Estimates from a network trained on simulations (not first-principles results)

film of NiAl(110) on SrMoO4(001) (scheelite structure) / ML-r²SCAN+rVV10 with HSE06 band edges / ΦBn: 0.76 eV